# Approximate values from a learned model (not first-principles results)

crystal; symmetry; system; theory; remark; result
orthorhombic Ge2Sn3; Immm; -; ML-r²SCAN; -; reflectivity at the dip wavelength 64.0 %
triclinic C10H8CuN2O6Hf2; P-1; -; ML-r²SCAN+rVV10; -; θD 284 K
hexagonal RhZn2AlBa3; P6_3/mmc; -; ML-r²SCAN; -; reflectance (λ = 450 nm) 47.9 %
BaRuVO6; P312; -; ML-r²SCAN and HSE06; -; piezoelectric stress coefficient e33 maximized over crystal orientation 0.31 C/m2
orthorhombic Ba2SiSe4; Ama2; for T = 300 K; ML-r²SCAN+rVV10; -; lattice thermal conductivity 0.60 W/m·K
hexagonal Hf4SiGeN2; P-6m2; -; ML-r²SCAN; -; wavelength of the dip in R(λ) 593 nm
triclinic FeAlSc4LiTe2S7; P1; -; ML-r²SCAN and HSE06; -; optical birefringence 0.086
orthorhombic Ta2Mg2O7; Pbcn; -; ML-r²SCAN shifted to the HSE06 gap; -; index of refraction n for 589 nm light 1.99
In2AuZn3; Fmmm; -; ML-r²SCAN; -; real dielectric function ε1(633 nm) -28.1
orthorhombic Ga3Au; Imm2; -; ML-r²SCAN; -; reflectance (λ = 650 nm) 74.3 %
monoclinic MoRbBr3Cl3; Cm; -; ML-r²SCAN+U+rVV10; -; θCW 6 K
orthorhombic Ag2Ba3As3; Cmcm; -; ML-r²SCAN+rVV10; -; ε″ (interband, 3 eV) 10.8
orthorhombic CdZn2Se3; Fdd2; -; ML-r²SCAN shifted to the HSE06 gap; -; estimated E_onset − Eg 0.059 eV
tetragonal GaMn2AgS4; I-4; Mn_Ag center, defect formation energy minimized over growth conditions; ML-r²SCAN with HSE06 band edges; further charges may be stable; energy of formation for net charge 0 with the electron chemical potential at the VBM 1.06 eV
tetragonal SnRb2ICl5; I4mm; -; ML-r²SCAN+rVV10; -; energy spacing of the two uppermost valence bands 0.009 eV
monoclinic Ag2B2TeS3; C2; -; ML-r²SCAN; -; elastic modulus 73 GPa
tetragonal MoNbMnO6; P4_2nm; -; ML-r²SCAN+U; -; c-axis electron effective mass 3.4 m_e
amorphous La83Si17 oxynitride with 50% N; -; -; ML-r²SCAN+rVV10; a learned potential made the glass; mean cation coordination number 5.61
orthorhombic NiAl4O7(110) surface; Pmn2_1; -; ML-r²SCAN; -; estimated band gap energy at the crystal face 2.47 eV
monoclinic Zr2MgNd4BaO12; P2_1/c; -; ML-r²SCAN shifted to the HSE06 gap; -; photon energy at which the direct absorption coefficient reaches 1 μm⁻¹ 5.74 eV
monoclinic WOF6; Cm; -; ML-r²SCAN+U; -; vibrational zero-point energy 59.3 meV per atom
tetragonal Pt4AgCd2YSeS7; I-42m; for T = 300 K; ML-r²SCAN+rVV10; -; ρc_v 1.87 MJ/(m³ K)
tetragonal Al4GaIrSc; P4/mmm; -; ML-r²SCAN; -; daylight transmission at 10 nm thickness 24.6 %
monoclinic HfLi2S3; Pm; -; ML-r²SCAN+rVV10 and r²SCAN; -; hole Fröhlich coupling constant 2.05
Mg2Ge3Se5; I-4m2; -; ML-r²SCAN+rVV10; -; phonon contribution to the Helmholtz free energy (T = 200 K) -2.8 meV per atom
orthorhombic Pb2RuZn3Sr6O18; Pmm2; -; ML-r²SCAN; -; magnetic moment per atom 0.001 μB per atom
tetragonal NbRb2I5Cl; I4mm; -; ML-r²SCAN+rVV10; -; m*_DOS (electrons) 1.81 m_e
tetragonal Au6ScGe4; I-42m; -; ML-r²SCAN; -; ε″ (interband, 5 eV) 5.98
triclinic AgCu7Tl7Zr2KTe14; P-1; Cu_i center, defect formation energy minimized over growth conditions; ML-r²SCAN with HSE06 band edges; further charges may be stable; energy of formation for net charge 0 with the electron chemical potential at the VBM 1.14 eV
rhombohedral VTa3Se8; R-3m; -; ML-r²SCAN+rVV10; -; total DOS at the Fermi energy 0.318 per eV per atom
orthorhombic B10H10AuCl5N2; Ibam; -; ML-r²SCAN+rVV10 shifted to the HSE06 gap; -; n (E ∥ c, λ = 589 nm) 1.83
monoclinic PtSn3Ga8In4; P2_1; -; ML-r²SCAN; -; highest lattice vibrational frequency 200 cm-1